Predictions of a model fitted to DFT for real and hypothetical materials (not calculations).

ZnGe₂Sb₃Cl₃ (space group P31m) was studied in ML-r2SCAN and r2SCAN+rVV10, where its optical dielectric constant equals 7.63.
Y3BHf4O14 (space group C2/c) was studied in ML-r2SCAN+U, where its conduction-band effective mass equals 1.61 m_0.
Within ML-r2SCAN+rVV10, amorphous hafnium zirconium oxynitride (Zr/(Hf+Zr) = 0.48, N/(N+O) = 0.54) (remark: a learned potential made the glass) is found to have a dens. of 7.93 g/cm^3.
the InP–Hg₀.₅Cd₀.₅S₀.₉₃₇₅Se₀.₀₆₂₅ heterointerface on InP(001) was studied in ML-HSE06 + SOC (remark: this method failed a lab check), where its valence band offset (InP relative to Hg₀.₅Cd₀.₅S₀.₉₃₇₅Se₀.₀₆₂₅) equals 0.38 eV.
Within ML-r2SCAN with HSE06 band edges, Cl on O's site in EuNbTe5S2O13F14 (space group C2/c) (remark: further charges may be stable) is found to have an acceptor ionization energy (-/0) of 2.52 eV.
Within ML-DFT-r2SCAN, the La-Co-Al compound LaCoAl (space group P4mm) is found to have a G of 30.3 GPa.
Within an ML model of a learned potential, amorphous Sb31Si15Se54 is found to have a dens. of 4.41 g/cm^3.
Fr₂MgFe₂NiF₁₂ (space group P-4m2) was studied in ML-r2SCAN+U, where its effective mass (holes) equals 11.9 m_0.